Provenance: each value below was estimated by a machine-learned model emulating the named method, and none was calculated or measured. Some random noise has been added.

The predicted binding energy (cost of moving the two defects far apart, all species neutral) for a pair of adjacent defects in SiO2 (P3221) comprising the Te_O substitutional defect and B at an interstitial site, using estimated HSE06, is -1.2 eV.
In the case of Ag(001) on SiO2(0001) (quartz structure) with H impurities at 8.8e14 cm⁻² where the two meet (remark: not checked against measurements), the relaxed work of adhesion from estimated r2SCAN is 0.24 J/m2.
Result for the Mg_Ge substitutional defect at the buried interface of NiSi-covered Ge(110) (remark: an idealized interface), estimated r2SCAN level, interface segregation energy (lowest-energy interface site minus semiconductor bulk site): about -1.75 eV.
The predicted defect binding energy (pair and separate parts all uncharged, positive means bound) for the Li-on-Ge substitution directly beside the Ta interstitial in germanium, using estimated HSE06, is 2.38 eV.
Using estimated HSE06, we find that the defect-pair binding energy for BN (P63/mmc) with Sn substituting for B sitting right next to an extra Zr atom between lattice sites (remark: all defects neutral) is about 3.46 eV.
For one Ca atom in place of a host Ge atom next to B at a site normally held by Ge in SiGe (F-43m), estimated HSE06 gives the defect-pair binding energy (all species neutral, positive for attraction) as about 0.7 eV.
Within estimated r2SCAN, the bulk-to-interface segregation energy for Se at a site normally held by Si at an interface site in the HfNi2Si2/Si(111) stack (remark: an idealized interface) comes to about -2.7 eV.
Next is the Te-on-O substitution as a nearest neighbour of a single Pd atom replacing Sn in litharge-type SnO (remark: all defects neutral), where estimated HSE06 puts the pair binding energy at 0.9 eV.
This section concerns rutile GeO2 containing Al on the Ge sublattice and an extra W atom between lattice sites as nearest neighbours, whose defect-pair binding energy (all species neutral, positive for attraction) in estimated HSE06 is 4.11 eV.
The estimated r2SCAN value of the work of separation (relaxed separated slabs minus the joined interface, per unit area, with the impurity on its preferred side) for ζ-Fe2N-type Mo2C(111) covered first with 6.1 atoms of Ti per square nanometre and then with Ag(001) (remark: not checked against measurements) is 2.6 J/m2.
For one Au atom in an interstitial position adjacent to the As-on-Be substitution in BeO (P63mc), we find the estimated HSE06 pair binding strength (energy by which the neutral pair lies below its separate neutral constituents) to be about 3.6 eV.
